Surrogate-model predictions for real and hypothetical materials

ML-r2SCAN+rVV10 predicts that Pm-3m TiIr3(100) on C2/m As2Te3(201) has a shortest interatomic distance across the interface of 2.42 Å.
ML-r2SCAN+rVV10 gives a trigonal Sc2C (0001)/tetragonal AlInP2 (001) [zincblende (100)] junction, coincidence cell 3 a shortest interatomic distance across the interface of 2.66 Å.
ML-r2SCAN+rVV10 predicts that a hexagonal SrP (10-10)/cubic GaAs (110) junction has a shortest interatomic distance across the interface of 2.39 Å.
ML-r2SCAN+rVV10 gives a cubic Cu3NbSe4 (100)/Sr3Ge2S7 (100) (Cmcm) junction a shortest interatomic distance across the interface of 2.21 Å.
ML-r2SCAN+rVV10 predicts that a cubic BeS (110)/cubic LuRh2 (110) junction has a shortest interatomic distance across the interface of 2.16 Å.
ML-r2SCAN+rVV10 predicts that Cmcm NiB(010) on P21/c ZrO2(110), fit 2 has a shortest interatomic distance across the interface of 1.92 Å.
ML-r2SCAN+rVV10 gives a hexagonal Nb2GaC (0001)/rhombohedral InSe (0001) junction a shortest interatomic distance across the interface of 2.54 Å.
ML-r2SCAN+rVV10 predicts that a cubic TiN (100)/monoclinic As2S3 (010) junction has a shortest interatomic distance across the interface of 2.58 Å.
ML-r2SCAN+rVV10 predicts that a cubic PtP2 (110)/cubic ZnTe (110) junction has a shortest interatomic distance across the interface of 2.38 Å.
ML-r2SCAN+rVV10 gives a cubic HfMo2 (110)/orthorhombic Bi2S3 (100) junction a shortest interatomic distance across the interface of 2.35 Å.
ML-r2SCAN+rVV10 predicts that a tetragonal SrBr2 (001)/cubic Ge (111) junction has a shortest interatomic distance across the interface of 2.55 Å.
ML-r2SCAN+rVV10 gives a rhombohedral CsICl2 (10-11)/cubic CdSe (111)A junction a shortest interatomic distance across the interface of 2.64 Å.
ML-r2SCAN+rVV10 gives a cubic TiN (100)/orthorhombic SrGd2O4 (001) junction a shortest interatomic distance across the interface of 1.98 Å.
ML-r2SCAN+rVV10 predicts that a cubic K2SiF6 (111)/cubic BaSnO3 (110) junction, coincidence cell 2 has a shortest interatomic distance across the interface of 2.54 Å.
ML-r2SCAN+rVV10 predicts that P6/mmm YGa2(0001) on F-43m AlAs(110) has a shortest interatomic distance across the interface of 2.78 Å.
ML-r2SCAN+rVV10 gives a hexagonal Mg (0001)/cubic BaO (100) junction a shortest interatomic distance across the interface of 2.01 Å.